Surrogate-model predictions for real and hypothetical materials.

Crystal & Symmetry & Case & Method & Remark & Result \\
\hline
NbNi$_2$Te$_3$ & P2$_1$/m & (10-1) surface & ML-DFT (r2SCAN) & - & E$_{ads}$ of H$_2$O (r2SCAN) -0.22 eV \\
GaAs$_{0.375}$Sb$_{0.625}$/In$_{0.4375}$Al$_{0.5625}$As (substrate: In$_{0.5}$Ga$_{0.5}$As(001)) & - & - & ML-HSE06 with spin–orbit coupling & this method failed a lab check & hole barrier from GaAs$_{0.375}$Sb$_{0.625}$ into In$_{0.4375}$Al$_{0.5625}$As 0.85 eV \\
C$_8$H$_{10}$MnN$_4$O$_6$ & P2$_1$/c & - & ML-r2SCAN+rVV10 & without LO-TO splitting & highest optical phonon frequency at Γ 3438 cm-1 \\
CeThS$_4$ & P4/mmm & - & ML-DFT (r2SCAN) & - & predicted electronic band gap 0.80 eV \\
MnPt6Cu & P4/mmm & - & ML-DFT (PBEsol) & - & electron-phonon resistivity at 300 K 14.6 uOhm cm \\
Nb$_{0.36}$Al$_{0.33}$As$_{0.31}$ metallic glass & - & - & ML-r2SCAN+rVV10 & a learned potential made the glass & density ρ 5.77 g/cc \\
NiRu & P-6m2 & (0001) surface & ML-DFT (r2SCAN) & - & surface energy σ 2.27 J/m² \\
SbGaBr$_4$ & C2/c & - & ML-r2SCAN+rVV10 & - & hole effective mass 1.96 m_e \\